ML-r2SCAN+rVV10 predicts that amorphous As55B39Li6 oxide (remark: a learned potential made the glass) has a formation energy of -1.91 eV per atom.